Output of a DFT surrogate for known or invented materials (not first-principles results)

compound  symmetry  method  result
Th4As7PPb4O32  C2/m, monoclinic  ML-DFT-r2SCAN  crystal density 6.67 g/cm³
Zn2Au8Pd  C2/m, monoclinic  ML-DFT-r2SCAN  imaginary part of the interband dielectric function at 5 eV 4.89